Surrogate-model predictions

| Compound | Space group | System | Functional | Binding energy (positive if they attract) (B_Hf(+1) + Zr_Hf(0) → B_Hf–Zr_Hf(+1)) [eV] |
|---|---|---|---|---|
| polar orthorhombic HfO₂ | Pca2₁ | complex of a B-for-Hf substitution and a Zr-for-Hf substitution | surrogate HSE06 | 0.09 |